Approximate values from a learned model for real and hypothetical materials

formula & space group & method & Debye temperature [K] \\
\hline
Ca14Mg21MoRh21 & C2/m & ML-r²SCAN & 302 \\
SrPt3V2 & P6/mmm & ML-r²SCAN & 302 \\
Ti2WSn2 & P4/mbm & ML-r²SCAN & 296 \\
RbTa15Cd7PbS46 & C2/m & ML-r2SCAN+rVV10 & 189 \\
RaCaTi2O6 & Cmcm & ML-r²SCAN & 511 \\
NiCrN2 & P63/mmc & ML-r²SCAN & 779 \\
SnRu5Zn6 & Immm & ML-r²SCAN & 378 \\
Mn2GaCr3O8 & R-3m & ML-r2SCAN+U & 558 \\
LaIr4Ge2 & P4_2/mnm & ML-r²SCAN & 309 \\
Sc2Mg3Ag & P4mm & ML-r²SCAN & 350 \\
Sc2Mn4AgSi3 & P-4m2 & ML-r²SCAN & 423 \\
TaZr2N & R3m & ML-r²SCAN & 377 \\
Sr2ScO3F & I4mm & ML-r²SCAN & 470 \\
Lu4MgCr6Ge7 & P1 & ML-r²SCAN & 356 \\
Sc7Mn3TeS & R3 & ML-r²SCAN & 353 \\
MgZnS2 & Pna21 & ML-r2SCAN+rVV10 & 349 \\
Sn3NiAu2 & P2_1/m & ML-r²SCAN & 198 \\
Sr6MnCd2Ge2C2N11 & P2_12_12 & ML-r²SCAN & 365 \\
Zr2InRh & R3m & ML-r²SCAN & 288 \\
Mn3AlN & Pm-3m & ML-r²SCAN & 517 \\
W3SiN6 & P3 & ML-r²SCAN & 565 \\
Ba2Co2Al3 & C2/m & ML-r²SCAN & 274 \\
ScOs2O6 & P2_1/c & ML-r²SCAN & 510 \\
V6NiPd & Pm-3 & ML-r²SCAN & 506 \\
La9Cd6Ge12Te6As32 & C2/m & ML-r2SCAN+rVV10 & 250 \\
CaY2Ge2 & P-3m1 & ML-r²SCAN & 290 \\
ZrCoIrGa & F-43m & ML-r²SCAN & 333 \\
Ta2Fe3SbO12 & P-1 & ML-r2SCAN+U & 548 \\
MgCrZn11 & C2/m & ML-r²SCAN & 324 \\
BaTh(NbO4)2 & C2/c & ML-r²SCAN & 354 \\
CuPd2LiZn2 & P-3m1 & ML-r²SCAN & 301 \\
Ni3Ag4Zn & I4/mmm & ML-r²SCAN & 287 \\